* Sc2GeS4 [Fd-3m], Ge on S's site: ML-DD-RSH-CAM (remark: further charges may be stable) transition level above valence band (0/-1) 0.90 eV
* Cu5ZnAl6 [C2/m]: ML-r2SCAN meta-GGA estimated band gap 0.00 eV
* Y4S(01-15) surface [R-3m]: ML-r2SCAN meta-GGA work function 3.11 eV
* TbBi2O4Cl [P4/mmm]: ML-r2SCAN meta-GGA (remark: 4f levels left out) estimated band gap 1.82 eV
* ZnBe15O16 [P-4m2]: ML-r2SCAN meta-GGA estimated band gap 6.13 eV
* V3Bi on top of a-Al2O3, interfacial oxygen 2 nm⁻²: ML-r2SCAN meta-GGA (remark: a learned potential made the glass; this method failed a lab check) effective work function 4.21 eV
* Ba0.5Ca0.5TiO3/PbSn0.25Ti0.75O3 on SrTiO3(001): an ML model of a dielectric-dependent hybrid+SOC (remark: this method failed a lab check) hole barrier from the first layer into the second -0.92 eV
* PtAl4Si [P4/mmm]: ML-r2SCAN meta-GGA formation energy -0.47 eV per atom